Surrogate-model predictions for known or invented materials:

monoclinic ordered Ho3AlBi2Se1.5S7.5 in C2 / ML-r2SCAN+rVV10 / bulk modulus: 54 GPa
orthorhombic Na2Pb2S5 in Ima2 / ML-r²SCAN / bulk modulus: 28.8 GPa
rhombohedral Y6CrO12 in R-3 / ML-r²SCAN / bulk modulus: 152 GPa
orthorhombic Ca3Ni3SnSb2 in Cmc21 / ML-r²SCAN / bulk modulus: 71 GPa
C6HN2OS4 in Fdd2 / ML-r2SCAN+rVV10 / bulk modulus: 15.6 GPa
Bi7NbAs8S24 in P1 / ML-r2SCAN+rVV10 / bulk modulus: 27.4 GPa
orthorhombic LaCo2Ga in Pmma / ML-r²SCAN / bulk modulus: 81 GPa
hexagonal Ba12Na5In5Pt2 in P6/mmm / ML-r²SCAN / bulk modulus: 16.1 GPa
cubic PaRhSn in F-43m / ML-GGA-PBEsol / bulk modulus: 136 GPa
monoclinic Sc4BiSb2Se in P2/m / ML-r²SCAN / bulk modulus: 71 GPa
monoclinic Ba6Sr2CaGe3O18 in Cm / ML-r²SCAN / bulk modulus: 81 GPa
orthorhombic Ni2Mn5Sn in Pbam / ML-r²SCAN / bulk modulus: 104 GPa
cubic CaAg2Sn in Fm-3m / ML-r²SCAN / bulk modulus: 64 GPa
rhombohedral Zr4ZnInC2 in R-3m / ML-r²SCAN / bulk modulus: 129 GPa
K2TiSi3O9 in P63/m / ML-r2SCAN+rVV10 / bulk modulus: 85 GPa
orthorhombic KCuBeTiSe3S in Ama2 / ML-r²SCAN / bulk modulus: 24.1 GPa